{"formula": "LaLuO3(11-20) slab", "sg": "P6_3/mmc, #194", "case": "from the bulk band edges", "xc": "ML-DFT (r2SCAN)", "ionization potential [eV]": 4.94}
{"formula": "PrSAt(111) slab", "sg": "P4/nmm, #129", "case": "from the bulk band edges", "xc": "ML-hybrid DFT (HSE06)", "remark": "4f levels left out", "ionization potential [eV]": 5.80}
{"formula": "RbTl2PdF5(100) slab", "sg": "P4/mbm, #127", "case": "from the bulk band edges", "xc": "ML-hybrid DFT (HSE06)", "ionization potential [eV]": 6.11}
{"formula": "In2AlAs3(100) slab", "sg": "Imm2, #44", "case": "from the bulk band edges", "xc": "ML-hybrid DFT (HSE06)", "ionization potential [eV]": 5.38}
{"formula": "Ca2Mn3Al3TlCl23", "sg": "P-1", "case": "(11-2) surface, from the bulk band edges", "xc": "ML-r2SCAN+rVV10", "ionization potential [eV]": 7.29}
{"formula": "ThZnAsN", "sg": "R-3m", "case": "(10-17) surface, from the bulk band edges", "xc": "ML-hybrid DFT (HSE06)", "ionization potential [eV]": 4.20}
{"formula": "Cd2ZnCrO6(111) slab", "sg": "Fm-3m, #225", "case": "from the bulk band edges", "xc": "ML-r2SCAN+U", "ionization potential [eV]": 6.27}
{"formula": "Ca3Ge2As4", "sg": "P21/c", "case": "(100) surface, from the bulk band edges", "xc": "ML-hybrid DFT (HSE06)", "ionization potential [eV]": 3.98}
{"formula": "Mg4V3O7", "sg": "R-3", "case": "(10-17) surface, from the bulk band edges", "xc": "ML-hybrid DFT (HSE06)", "ionization potential [eV]": 2.85}
{"formula": "Sr3GaN3(10-10) slab", "sg": "P6_3/m, #176", "case": "from the bulk band edges", "xc": "ML-DFT (r2SCAN)", "ionization potential [eV]": 3.05}
{"formula": "LiErSe2(10-17) slab", "sg": "R-3m, #166", "case": "from the bulk band edges", "xc": "ML-hybrid DFT (HSE06)", "remark": "4f levels left out", "ionization potential [eV]": 5.53}
{"formula": "Ag5NbO5(110) slab", "sg": "C2/m, #12", "case": "from the bulk band edges", "xc": "ML-hybrid DFT (HSE06)", "ionization potential [eV]": 6.01}
{"formula": "Rb2Te3(001) slab", "sg": "Pnma, #62", "case": "from the bulk band edges", "xc": "ML-hybrid DFT (HSE06)", "ionization potential [eV]": 4.01}
{"formula": "wurtz-stannite Li2CdSiS4(110) slab", "case": "from the bulk band edges", "xc": "ML-hybrid DFT (HSE06)", "ionization potential [eV]": 6.53}
{"formula": "Gd3InS6(111) slab", "sg": "Pnnm, #58", "case": "from the bulk band edges", "xc": "ML-DFT (r2SCAN)", "ionization potential [eV]": 6.00}
{"formula": "BeZn2S3(110) slab", "sg": "I4/m, #87", "case": "from the bulk band edges", "xc": "ML-hybrid DFT (HSE06)", "ionization potential [eV]": 6.82}